The Ge_{As} defect in α-AlAsO4 was studied in ML-HSE06 hybrid DFT (remark: further charges may be stable), where its transition level above valence band (+1/0) equals 0.5 eV.